Machine-learning estimates for known or invented materials (not calculations).

Ti₅B₄S₃ (P6₃/mmc, no. 194) / ML-r2SCAN / intraband plasma frequency: 2.6 eV
LiZn2Ag3Pd6 (P4mm) / ML-r2SCAN / intraband plasma frequency: 6.0 eV